crystal; symmetry; case; functional; remark; result
TaRh–a-HfO₂ interface; -; -; ML-r2SCAN meta-GGA; a learned potential made the glass; unrelaxed interfacial separation energy per unit area 2.9 J m⁻²
rhodium trifluoride; R3̄c; substitutional S on the F site, optimal growth conditions for forming the defect; ML-r²SCAN with HSE06 band edges; further charges may be stable; midgap formation energy 1.3 eV
amorphous La42Ti37Ta21 oxide; -; -; ML-r²SCAN+rVV10; a learned potential made the glass; Young's modulus (Y) 93 GPa
La₄N₂Te₂Se; C2/m; -; ML-HSE06 hybrid DFT; -; estimated E_gap 1.3 eV
TiNb4Mn5; P4/mmm; -; ML-r2SCAN meta-GGA; -; estimated E_gap 0.0 eV
N3NiIr5Pt; Pm; -; ML-r2SCAN meta-GGA; -; enthalpy of formation 0.1 eV/atom
La10MnCoPt2O22; P21/c; -; ML-r²SCAN+U; without LO-TO splitting; highest Γ-point phonon frequency 665 1/cm
Ba2InRhO5; C2/c; -; ML-r²SCANh; -; static εr 16
Sr(H₂VO₂)₂; C2/c; -; ML-r2SCAN meta-GGA; -; estimated E_gap 1.2 eV
ThRh; C2/m; -; ML-r2SCAN meta-GGA; -; plasma frequency ωp 4.4 eV
Mg6Si5; C2/c; Mg migration by the vacancy mechanism, path: the easiest; ML-r²SCAN on a learned potential's paths; -; diffusion energy barrier 0.6 eV
RaSiO3; P-1; (011) surface, from the bulk band edges; ML-HSE06 hybrid DFT; -; E_vac − E_VBM 6.0 eV
Mg₃Sn₁₀Ge₅Pd₃; P4/mmm; -; ML-r2SCAN meta-GGA; -; incompressibility 64 GPa
CdAl₂SiN₄; Ima2; substitutional P on the Si site; ML-r²SCAN with HSE06 band edges; further charges may be stable; acceptor ionization energy (0/1-) 3.9 eV
Co₃TaO₆; R3; -; ML-r²SCAN+U; -; static εr 18
SnO(001) deposited on OsAl₂(001); -; -; ML-r²SCAN+rVV10 with HSE06 band edges; -; VBM of the film relative to the substrate 0.4 eV